Machine-learning estimates for real and hypothetical materials:

ML-r2SCAN meta-GGA gives CaLaIn2 (Fm-3m) a bulk modulus B_0 of 44 GPa.
ML-r2SCAN meta-GGA gives Pd₃Sr₃Zn₂ (No. 63) a bulk modulus B_0 of 50 GPa.
ML-DFT (PBEsol) gives Cd₃GaS (No. 221) a bulk modulus B_0 of 54 GPa.
ML-r2SCAN meta-GGA predicts that O₁₂PdRb₂W₃ (No. 159) has a bulk modulus B_0 of 76 GPa.